Output of a DFT surrogate for known or invented materials (not first-principles results):

[ML-r²SCAN] a-Al₂O₃ with a largely disordered PbRu overlayer, with 4.5 O/nm² at the interface (remark: a learned potential made the glass; this method failed a lab check): effective work function = 4.9 eV
[ML-HSE06+SOC] InₓGa₁₋ₓAs (x = 0.3125)/InₓAl₁₋ₓAs (x = 0.4375) interface, strained to In₀.₅Al₀.₅P (001) (remark: this method failed a lab check): electron barrier from the first layer into the second = 0.5 eV
[ML-HSE06] Li2SiN2 (Ibam): electronic permittivity = 3.8
[ML-HSE06] Dy₁₂Ge₅S₂₈ (#1): electronic permittivity = 6.7